Compound	Space group	System	Method	Remark	Result
TiSn7O16	Immm	N on O's site	ML-r²SCAN with HSE06 band edges	further charges may be stable	acceptor level (1−/0) above Ev 2.3 eV
Rh(Na) alloy at 600 K	-	-	ML-DFT (r2SCAN)	-	grain boundary segregation free energy -0.7 eV